| Compound | Symmetry | System | Functional | Result |
|---|---|---|---|---|
| Ge1 Sr1 | Cmcm | - | ML-r²SCAN | formation enthalpy -0.73 eV per atom |
| Y9Be7BO22 | P21/c | (10-2) surface, from the bulk band edges | ML-HSE | ionisation energy 6.97 eV |